crystal; space group; method; remark; result
amorphous Si0.5Sr0.43Y0.07O1.116N0.279; -; ML-DFT (r2SCAN); a learned potential made the glass; energy of formation -2.80 eV/atom
Mg3Zn8Cd3Sb8Se24; P31m; ML-DFT (r2SCAN); -; ε∞ (r2SCAN) 9.0
tetragonal TiBaN2; I-42d; ML-DFT (r2SCAN); -; bulk modulus K 103 GPa
monoclinic Cd3Cu2Br8; C2/m; ML-r2SCAN+rVV10; without LO-TO splitting; highest optical phonon frequency at Γ 191 1/cm
KNbO3/Ba0.5Sr0.5TiO3 on SrTiO3(001); -; an ML model of a dielectric-dependent hybrid + spin-orbit coupling; this method failed a lab check; CBO (second layer − the first layer) 0.64 eV
amorphous Mg35Si20N30H15 (density 2.786 g/cm³); -; ML-r2SCAN+rVV10; a learned potential made the glass; Young's modulus 170 GPa
InAs/CdS on GaAs(110); -; ML-HSE06 + spin-orbit coupling; this method failed a lab check; CBO (second layer − the first layer) 0.11 eV
amorphous Si0.72B0.22Mg0.06O1.198N0.421; -; ML-r2SCAN with HSE06's shift; "a learned potential made the glass; this method failed a lab check"; estimated optical band gap Eg from the Tauc plot 5.63 eV